Approximate values from a learned model (not simulated directly):

| Crystal | Symmetry | Functional | low-frequency dielectric constant |
|---|---|---|---|
| B1 O8 Si1 Ta1 Zr1 | I-4m2, No. 119 | ML-r2SCAN | 15.2 |
| Al1 H4 O14 P4 Rb1 | C2/m, No. 12 | ML-r²SCAN and r²SCAN+rVV10 | 5.33 |
| As1 O4 Y1 | P21/c, No. 14 | ML-r2SCAN | 12.6 |
| GeNaO4 | I4122 | ML-r²SCAN+U and HSE06 | 5.92 |
| B1 Er1 O3 | R-3c, No. 167 | ML-HSE06 | 11.5 |
| Fe1 Ga2 Se4 | I-4, No. 82 | ML-r²SCAN and PBEsol+U | 10.7 |
| Cu1 Ge1 Nd3 O7 | P63, No. 173 | ML-r2SCAN | 15.3 |
| Ag2 Ca1 O2 | P43212, No. 96 | ML-HSEsol | 10.2 |
| Ga2 Ge1 Se4 Sr1 | C2221, No. 20 | ML-r²SCAN+rVV10 | 19.4 |
| Mn2SnTe4 | Pnma | ML-r²SCAN+rVV10 and PBEsol+U | 19.7 |
| BaZrGe3O9 | P-6c2 | ML-r2SCAN | 9.9 |
| As6 Ca1 O48 P6 Sr1 Zr8 | P-1, No. 2 | ML-r2SCAN | 11.3 |